| Formula | Method | Remark | Mean bond length [Å] |
|---|---|---|---|
| melt-quenched amorphous (Zr0.46Hf0.4Si0.14)O2 | ML-r2SCAN+rVV10 | a learned potential made the glass | 2.073 |